Estimated by a model fitted to DFT

[surrogate HSE06] baddeleyite-type HfO2, Ta_Hf-W_Hf complex: binding energy (positive if they attract) (Ta_Hf(+1) + W_Hf(+2) → Ta_Hf–W_Hf(+3)) = -0.27 eV
[ML-HSE06] 3C-SiC, empty C lattice site and P at a site normally held by C side by side (remark: shallow levels aren't counted): transition level below conduction band (+3/+1) = 1.1 eV